Machine-learning estimates for real and hypothetical materials (not calculations)

With ML-r²SCAN+rVV10, we obtain for W-As-S glass (27 at.% As and 16 at.% S, balance W) (remark: a learned potential made the glass) a formation energy E_f of 0.1 eV/atom.
Calculations on Ba4Ga6O12Te (I-43m, no. 217) with ML-HSE06 hybrid DFT yield an electronic part of the relative permittivity (εel) of 3.3.
Calculations on a (1 0 1)-oriented surface of Sr3ScAl4 (P4/mmm, no. 123) with ML-r2SCAN meta-GGA yield a surface energy of 0.8 J m⁻².
With ML-r2SCAN meta-GGA, we obtain for Cs2AlPu3O12 (R-3m, no. 166) a hole eff. mass of 9 mₑ.
With ML-r²SCAN+rVV10, we obtain for amorphous Nb69La31 oxide (remark: a learned potential made the glass) a formation energy E_f of -3.2 eV/atom.
With an ML model of a dielectric-dependent hybrid+SOC, we obtain for the interface of β-In0.5Al0.5GaO3 with β-Ga1.25Al0.75O3 (substrate: β-Al0.25Ga1.75O3(010)) (remark: this method failed a lab check) an electron barrier from the first layer into the second layer of 0.9 eV.
With ML-r²SCAN+U+rVV10, we obtain for SrMn2O8 (Fddd, no. 70) a shear modulus of 24 GPa.
Calculations on Cd vacancy diffusion in Sc2CdO (P63/mmc, no. 194) (path: the easiest) with ML-r²SCAN on a learned potential's paths yield an Em of 0.6 eV.
With ML-r2SCAN meta-GGA, we obtain for the K impurity in Ti at T = 800 K a GB segregation free energy of -0.5 eV.
With an ML model of a learned potential, we obtain for amorphous Sc58Ta21Si21 oxynitride with 40% N a density of 4.9 g/cm^3.
With ML-HSE06+SOC, we obtain for the interface of In0.25Ga0.75As0.3125Sb0.6875 with Ga0.875Al0.125Sb (substrate: InP(001)) (remark: this method failed a lab check) an electron barrier from the first layer into the second layer of 0.4 eV.
Calculations on Mg24Zr2Mn7HgO36 (P4/mmm) with ML-HSE06 hybrid DFT yield a predicted band-gap energy of 1.8 eV.
Calculations on CoAg (P4/nmm, no. 129) with ML-r2SCAN meta-GGA yield a shear modulus of 46 GPa.
Calculations on a single tin impurity atom in C (P63/mmc, no. 194) with ML-r²SCAN+rVV10 yield a heat of solution ΔH_sol from the pure element of 7.3 eV.
With ML-r2SCAN meta-GGA, we obtain for LaCr2Al20 (Fd-3m, no. 227) (remark: without LO-TO splitting) a highest Γ-point phonon frequency of 409 cm⁻¹.
Calculations on Te-Sb-Ge glass (37 at.% Sb and 20 at.% Ge, balance Te) with ML-r²SCAN+rVV10 (remark: a learned potential made the glass) yield a density of 5.8 g/cm^3.
With ML-r2SCAN meta-GGA, we obtain for amorphous As50Al50 oxide (remark: a learned potential made the glass) an energy of formation of -2.5 eV/atom.
Calculations on a (1 0 0)-oriented surface of ZnAl2O4 (Fd-3m, no. 227) (from the bulk band edges) with ML-r2SCAN meta-GGA yield an E_vac − E_VBM of 6.6 eV.
With ML-r2SCAN meta-GGA, we obtain for ZrIn7SnRuRh (P4/mmm, no. 123) an unscreened plasma frequency of 3.9 eV.
Calculations on Fe-Mn-B glass (15 at.% Mn and 8 at.% B, balance Fe) with ML-r2SCAN meta-GGA (remark: a learned potential made the glass) yield a formation energy E_f of 0.1 eV/atom.
Calculations on a (0 0 1)-oriented surface of Ba2B2O5 (P21/c, no. 14) with an ML model of the study of adsorption in HSE06 (starting from r²SCAN's structures) yield an E_ads of NH3 (HSE06) of -0.5 eV.
Calculations on a (1 0 0)-oriented surface of Ba3Cu3P2Au4 (P4332, no. 212) with ML-RPBE yield an Ead of N using RPBE of 0.6 eV.
With ML-r2SCAN meta-GGA, we obtain for Os3W on amorphous ZrO2 (remark: a learned potential made the glass; this method failed a lab check) an effective work function of the metal on the dielectric of 4.4 eV.
Calculations on the interface of Hg0.0625Zn0.625Cd0.3125S with ZnS0.6875Se0.0625Te0.25 (substrate: ZnSe(001)) with ML-HSE06+SOC (remark: this method failed a lab check) yield a hole barrier from the first layer into the second layer of -0.8 eV.
Calculations on aluminum zirconium phosphorus oxide glass (Al0.44Zr0.39P0.17O1.865) with ML-r²SCAN with HSE06's shift (remark: a learned potential made the glass; this method failed a lab check) yield a predicted Tauc-plot optical bandgap of 5.5 eV.
Calculations on paired Cu-on-Hg and Hg-on-Cu antisites in Cu2HgIn2S5 (Cm, no. 8) (charge: 0) with ML-r2SCAN meta-GGA yield an energy required to interchange two atoms on nearby lattice sites of 0.0 eV.
Calculations on the interface of Ga0.5625Al0.4375As with Al0.375Ga0.625As0.0625P0.9375 (substrate: GaAs(001)) with ML-HSE06+SOC (remark: this method failed a lab check) yield an electron barrier from the first layer into the second layer of -0.4 eV.
With an ML model of a learned potential, we obtain for lanthanum silicon aluminum oxide glass (La0.43Si0.31Al0.26O1.655) a density of 4.4 g/cm^3.
With ML-r²SCAN+rVV10, we obtain for tungsten tin indium zinc oxide glass (W0.29Sn0.28In0.24Zn0.19O1.98) (remark: a learned potential made the glass) a modulus of elasticity of 85 GPa.
Calculations on BaSr4Pt (C2/c, no. 15) with ML-r2SCAN meta-GGA yield an unscreened plasma frequency of 1.8 eV.
With ML-r²SCAN+rVV10 with HSE06 band edges, we obtain for a Ti2O3(11-20) [R-3c] contact to TmOI(001) [P4/nmm] (remark: this method failed a lab check; 4f levels left out) an n-SBH of 0.9 eV.
Calculations on KF(100) [Fm-3m] grown on MoO3(100) [Pnma] with ML-r²SCAN+rVV10 with HSE06 band edges yield a hole barrier from the film into the substrate of 1.3 eV.